Calculated results with some random noise added

We ran approximate HSE06 on one W atom in place of a host Hf atom immediately neighbouring a single C atom replacing O in baddeleyite-type HfO2 (remark: C_O–W_Hf can rearrange into a lower defect) and found that its transition level above valence band (-1/-2) is 5.55 eV.
When a V_Al vacancy beside a Zn_Al substitution in wurtzite AlN in P63mc is calculated with approximate HSE06 (remark: Zn_Al–v_Al(-4) may not be converged; Zn_Al–v_Al can rearrange into a lower defect), the ε(-3/-4) referenced to the valence band edge is 3.16 eV.